Surrogate-model predictions

- C54 TiSi2, As substituting Ti and migrating via a Ti vacancy: ML-estimated r2SCAN kinetic barrier to long-range diffusion 3.94 eV
- wurtzite GaN, nearest-neighbour configuration of Al occupying one Ga site and Hf at a site normally held by Ga: estimated HSE06 association energy for Al_Ga(0) + Hf_Ga(+1) → Al_Ga–Hf_Ga(+1) 0.02 eV
- zinc-blende InP, substitutional Ga on the P site in the first coordination shell of a single Sn atom replacing In: estimated HSE06 binding energy in the neutral charge state 1.31 eV
- Si2N2O in Cmc21, Hf at a site normally held by Si adjacent to Fe at an interstitial site: estimated HSE06 (remark: shallow levels aren't counted) transition level for 0/-1 relative to the VBM 5.71 eV
- SnO, Be(i) in charge state +2, tetragonal: ML-r2SCAN rate-limiting migration barrier 0.74 eV
- HfSiO4 in I41/amd, Al on the Si site next to a vacant Si site: estimated HSE06 pair binding energy (Al_Si(+1) + v_Si(0) → Al_Si–v_Si(+1)) 1.13 eV
- 4H-SiC, nearest-neighbor pair of an arsenic atom occupying a silicon site and an Ag_Si substitution: surrogate HSE06 (remark: shallow levels aren't counted) 0/-1 level relative to the VBM 1.29 eV
- wurtzite ZnO in P63mc, extra H atom between lattice sites and an interstitial Fe atom side by side: surrogate HSE06 stabilization energy of the pair in Fe_i(+1) + H_i(+1) → Fe_i–H_i(+2) -0.35 eV
- β-gallium sesquioxide, complex formed by Ca on the Ga site and an interstitial vanadium atom: estimated hybrid DFT (HSE06) (remark: shallow levels aren't counted) (2+/+) defect level above the top of the valence band 2.36 eV
- rutile germanium(IV) oxide in P42/mnm, vanadium at an interstitial site adjacent to a germanium vacancy: estimated HSE06 (remark: shallow levels aren't counted) (+/0) thermodynamic transition level below the conduction band edge 2.4 eV
- zinc-blende BAs, K on the B sublattice immediately neighbouring an extra Li atom between lattice sites: estimated HSE06 complex binding energy for total charge -1 1.61 eV
- α-Al2O3, Ge_Al-Nb_Al complex: estimated HSE06 (remark: shallow levels aren't counted) position of the +1/0 level above the VBM 5.19 eV